Please note that all values here are machine-learned estimates of the indicated method's results, not actual calculations or measurements. Some random noise has been added.

For the TiN(001)/WSi₂(001) (molybdenum disilicide type) stack with oxygen at a coverage of 0.40 ML between the layers (remark: this method has passed no lab check, and failed one on pairs that react), ML-r2SCAN+rVV10 gives the relaxed separation energy per unit area as about 2.07 J m-2.
For Li on Si's site next to interstitial Sc in zinc-blende SiGe (F-43m, an ordered alloy), the pair binding energy for neutral pair from neutral constituents (positive if bound) at the ML-HSE06 hybrid DFT level of theory is about 2.58 eV.
For a nearest-neighbor Nb$_\text{i}$–W$_\text{Ge}$ pair in Ge, the pairing energy for neutral pair from neutral constituents (positive = bound) at the ML-HSE06 hybrid DFT level of theory is about 2.2 eV.
Modelling sulfur occupying one Ge site located at the Ge(001)/Ca boundary (remark: an idealized interface) with ML-r2SCAN meta-GGA, one finds that the segregation energy is -5.4 eV.
Note on the Nb<sub>i</sub>-Cu<sub>Si</sub> associate in zincblende carborundum: binding energy (positive if they attract) (between neutral defects) with ML-HSE06 hybrid DFT is 5.8 eV.
In ML-r2SCAN meta-GGA, the interfacial segregation energy (energy at the preferred interface site, taking the semiconductor interior as zero) associated with a single carbon interstitial at the plane of contact between Hf₅Ge₃ and SiGe(110) (remark: an idealized interface) is -2.2 eV.
[ML-r2SCAN meta-GGA] The segregation energy (dopant energy at the best interface site minus that inside the semiconductor) for one silver atom in an interstitial position at the interface that Si(111) forms with Pt (fcc) (remark: an idealized interface) is -3.3 eV.
Based on ML-r2SCAN meta-GGA, the interfacial work of separation (both surfaces relaxed, impurity retained by the one that binds it more strongly) for the Cu(001)/V₂C(111) (ζ-Fe2N type) interface with 0.64 ML of fluorine (remark: not checked against measurements) is estimated at 0.29 J m-2.
Within ML-HSE06 hybrid DFT, the binding energy (positive if they attract) (between neutral defects) for Zn at the Ga position adjacent to Cl at the O position in beta-Ga2O3 (C2/m) comes to 4.30 eV.
